Estimated by a model fitted to DFT

monoclinic hafnium(IV) oxide (P2_1/c), defect pair of the lithium interstitial and silicon substituting for hafnium (Li_i–Si_Hf) | ML-HSE (remark: shallow levels aren't counted) | (0/1-) level relative to the valence band maximum: 4.63 eV